# Values estimated by a neural network (not first-principles results)

When manganese ruthenium phosphide (MnRu₆P₄) (space group P6̄m2) is calculated with ML-r2SCAN meta-GGA, the unscreened plasma energy of free electrons is 3.00 eV.

When Ga₃Cu₃Sb₂Pd₁₃ (space group Pm) is calculated with ML-r2SCAN meta-GGA, the unscreened plasma energy of free electrons is 3.88 eV.

We ran ML-r2SCAN meta-GGA on yttrium zinc aluminum silicide (YZn₂AlSi) (space group C2/m) and found that its unscreened plasma energy of free electrons is 3.59 eV.

We ran ML-r2SCAN meta-GGA on calcium rhodium antimonide (Ca₄Rh₇Sb₆) (space group Im3̄m) and found that its unscreened plasma energy of free electrons is 2.52 eV.

We ran ML-r2SCAN meta-GGA on Pt₉IrZn₂ intermetallic (space group P4/mmm) and found that its unscreened plasma energy of free electrons is 4.27 eV.

We ran ML-r2SCAN meta-GGA on Y2PdRu (space group Amm2) and found that its unscreened plasma energy of free electrons is 2.71 eV.

We ran ML-r2SCAN meta-GGA on La₄CoGa₂ intermetallic (space group P2₁/m) and found that its unscreened plasma energy of free electrons is 2.06 eV.

We ran ML-r2SCAN meta-GGA on MgTiMnAu intermetallic (space group F4̄3m) and found that its unscreened plasma energy of free electrons is 3.92 eV.

We ran ML-r2SCAN meta-GGA on barium silver arsenide (Ba₆Ag₅As) (space group Immm) and found that its unscreened plasma energy of free electrons is 2.62 eV.

We ran ML-r2SCAN meta-GGA on Co₅Ga₃ intermetallic (space group Cmmm) and found that its unscreened plasma energy of free electrons is 4.98 eV.

We ran ML-r2SCAN meta-GGA on HfPt₅ intermetallic (space group Cmmm) and found that its unscreened plasma energy of free electrons is 4.62 eV.

When Ba6IrGe5 (space group P2/m) is calculated with ML-r2SCAN meta-GGA, the unscreened plasma energy of free electrons is 1.57 eV.

We ran ML-r2SCAN meta-GGA on La₃Rh₂Ti intermetallic (space group Cmmm) and found that its unscreened plasma energy of free electrons is 3.04 eV.

When InAl₂Ni₉ intermetallic (space group P4/mmm) is calculated with ML-r2SCAN meta-GGA, the unscreened plasma energy of free electrons is 3.89 eV.

We ran ML-r2SCAN meta-GGA on yttrium osmium silicide (YOsSi₃) (space group I4mm) and found that its unscreened plasma energy of free electrons is 4.37 eV.

When scandium niobium indium carbide (ScNb₉InC₃) (space group R3̄m) is calculated with ML-r2SCAN meta-GGA, the unscreened plasma energy of free electrons is 2.59 eV.

We ran ML-r2SCAN meta-GGA on Sc3NiIr2In2Al (space group Amm2) and found that its unscreened plasma energy of free electrons is 3.49 eV.

We ran ML-r2SCAN meta-GGA on MgCu₆Ga₆ intermetallic (space group Immm) and found that its unscreened plasma energy of free electrons is 5.86 eV.

We ran ML-r2SCAN+rVV10 on BaY₆In₂SnTe₇ (space group P2₁/m) and found that its unscreened plasma energy of free electrons is 1.32 eV.

We ran ML-r2SCAN+rVV10 on KZr6Te4Mo2C6 (space group P2/m) and found that its unscreened plasma energy of free electrons is 2.52 eV.

When Hf2Cu3Zn2 (space group P1) is calculated with ML-r2SCAN meta-GGA, the unscreened plasma energy of free electrons is 3.55 eV.

When Ti₂Mn₅ intermetallic (space group R3̄m) is calculated with ML-r2SCAN meta-GGA, the unscreened plasma energy of free electrons is 2.07 eV.

When BaCaNi4Si2 (space group P-6m2) is calculated with ML-r2SCAN meta-GGA, the unscreened plasma energy of free electrons is 5.23 eV.

When Ca₂La₇CuAu₉ intermetallic (space group Pm) is calculated with ML-r2SCAN meta-GGA, the unscreened plasma energy of free electrons is 2.83 eV.